A fitted model's guesses for possibly hypothetical materials

ML-DFT (r2SCAN) run on KNd2TaO6 (C2/m, No. 12), at a temperature of 300 K finished: lattice thermal conductivity without isotope scattering = 5 W m⁻¹ K⁻¹
ML-DFT (r2SCAN) run on CeGdO2S (P3m1, No. 156) finished: κ_L (avg., isotopically pure, 300 K, r2SCAN-BTE) = 9 W m⁻¹ K⁻¹
ML-DFT (r2SCAN) run on K8GeSb4 (Fd-3m, No. 227), temperature: 300 finished: κ_L (avg., isotopically pure, 300 K, r2SCAN-BTE) = 0.7 W m⁻¹ K⁻¹
ML-r²SCAN+rVV10 run on Ba6Te2Se3S (C2/m, No. 12), at a temperature of 300 K finished: lattice thermal conductivity without isotope scattering = 4 W m⁻¹ K⁻¹